Machine-learning estimates (not first-principles results)

We ran ML-r²SCAN on B2ClGdO4 (001) in P4/mmm (from the bulk band edges) and found that its ionization potential is 8.3 eV. We ran ML-r²SCAN on BaGe6 on Si(110) and found that its interface energy is 0.4 J/m². When AlN(10-10) on top of Sr3SiO(010), fit 2 is calculated with ML-r²SCAN+rVV10 (remark: this method failed a lab check), the work of separation is 1.6 J/m². When substitutional sulfur on the nitrogen site in scandium nitride in Fm-3m (under the most favorable growth conditions for the defect) is calculated with ML-r²SCAN with HSE06 band edges (remark: further charges may be stable), the formation energy with Fermi level in mid gap is 0.6 eV. We ran ML-r²SCAN+rVV10 on ClH12N3OS10 in P-1 and found that its hole mass is 8 m_e. When N3NiO19Rb12V3 in P-42m is calculated with ML-PBEsol, the shear modulus is 11 GPa. When a neutral manganese monovacancy in Al2MnRh in P4/mmm (Mn-rich limit) is calculated with ML-r²SCAN, the formation energy is 1.1 eV. When the hydrogen interstitial in gallium oxide in C2/m is calculated with an ML model of the study of a defect (r²SCAN, against HSE06's band edges) (remark: further charges may be stable), the defect's formation energy in mid-gap, under the growth that favours it is 0.0 eV. When GaNb2Sn in P-6m2 is calculated with ML-r²SCAN+rVV10, the formation energy is -0.2 eV/atom. When amorphous Si57Y24Al14Zr5 oxynitride with 24% N is calculated with ML-r²SCAN+rVV10 (remark: a learned potential made the glass), the Young's modulus is 117 GPa. When La3Fe2Ge3 in Cmcm is calculated with ML-r²SCAN, the formation energy is -0.6 eV/atom. We ran ML-r²SCAN on LaPb in Cmcm and found that its mean linear thermal expansion at 300 K is 13 ppm/K. We ran ML-r²SCAN+rVV10 with HSE06 band edges on the Sb2Te3(0001)/Ag3PS4(010) interface and found that its valence offset (film less substrate) is 1.0 eV. When calcium stannate in C2/c is calculated with ML-HSE06, the estimated band gap is 4.0 eV. We ran ML-r²SCAN on Al4OV6YZr6 in Fm-3m and found that its formation energy is -0.6 eV/atom. We ran ML-r²SCAN on AlCs2Li3O4 in Ibam and found that its static dielectric constant is 10. We ran ML-r²SCAN+rVV10 on P42/mnm SnO2(101) on Pa-3 RuS2(100) (remark: this method failed a lab check) and found that its work of separation is 1.6 J/m². When N migration by the vacancy mechanism in Mg4Nb6N15 in I4mm (path: the easiest) is calculated with ML-r²SCAN on a learned potential's paths, the migration barrier is 1.1 eV. When a VP/3C-SiC(110) Schottky contact is calculated with ML-r²SCAN with HSE06 band edges (remark: this method failed a lab check), the electron barrier is 0.5 eV. We ran ML-r²SCAN+rVV10 on C7H7N3OS in P-1 and found that its electron effective mass is 5 m_e. When InK2NaP2 (010) in Ibam is calculated with ML-r²SCAN, the surface energy is 0.2 J/m2. We ran ML-r²SCAN with HSE06 band edges on a selenium monovacancy in Ru2Se8Ti3 in C2 (remark: further charges may be stable) and found that its transition level above valence band (0/-1) is 0.6 eV. We ran ML-r²SCAN on Cs3Ag2O4 in Cmcm and found that its electron effective mass is 8 m_e. We ran ML-r²SCAN on an isolated Cr solute atom in hafnium in P63/mmc and found that its heat of solution from its element is 0.8 eV.